Estimated by a model fitted to DFT

Task: estimate the ML-predicted r2SCAN+rVV10 result for Pm-3m TbHg (111) on a Pnma Nb2C (100) substrate.
Answer: interfacial work of separation 3.41 J m⁻²

Q: What does ML-predicted r2SCAN+rVV10 give for P6_3/mmc PtSn (10-10) on an I4/mcm CoSn2 (101) substrate?
A: The interfacial work of separation is 1.5 J m⁻².

Task: estimate the ML-predicted r2SCAN+rVV10 result for P4_12_12 TeO2 (101) on a R-3 ZnGeO3 (0001) substrate.
Answer: interfacial work of separation 0.93 J m⁻²

Q: What does ML-predicted r2SCAN+rVV10 give for P3_121 IrGe4 (10-10) on an I4/mmm TiH2 (101) substrate?
A: The interfacial work of separation is 1.68 J m⁻².

Task: estimate the ML-predicted r2SCAN+rVV10 result for Im-3m Ta(110) on I41/a SrWO4(001) (remark: this method failed a lab check: work of separation).
Answer: interfacial work of separation 1.82 J m⁻²

Task: estimate the ML-predicted r2SCAN+rVV10 result for Cmc2_1 Ag2GeS3 (110) on a P4_2/mnm ZnSb2O6 (100) substrate.
Answer: interfacial work of separation 0.94 J m⁻²

Task: estimate the ML-predicted r2SCAN+rVV10 result for P6_3/mmc K3P (10-10) on a P-3m1 SnSe2 (0001) substrate.
Answer: interfacial work of separation 0.65 J m⁻²

Q: What does ML-predicted r2SCAN+rVV10 give for Fm-3m NbN (100) on a P4_2/mnm MgH2 (100) substrate (remark: this method failed a lab check: work of separation)?
A: The interfacial work of separation is 1.32 J m⁻².